Estimated by a model fitted to DFT

4H-SiC, complex of O replacing a C atom and S on the Si site by estimated HSE06 (remark: shallow levels aren't counted) => ε(+2/+1) − E_V 2.06 eV
polar orthorhombic HfO2 (space group Pca21), 1NN complex of C occupying one Hf site with Ta substituting for Hf by ML-estimated HSE06 (remark: shallow levels aren't counted) => transition level above valence band (+4/+3) 0.38 eV
Hf0.5Zr0.5O2 in hafnia's polar orthorhombic form, with Hf and Zr in alternate (001) planes, lanthanum substituting for zirconium paired with antimony at a hafnium site by ML-estimated HSE06 (remark: shallow levels aren't counted) => 0/-2 thermodynamic level (from VBM) 4.06 eV
α-Al2O3 (space group R-3c), substitutional Be on the Al sublattice paired with a Be_Al substitution by ML-estimated HSE06 (remark: shallow levels aren't counted) => 0/-1 ionization level above the VBM 1.63 eV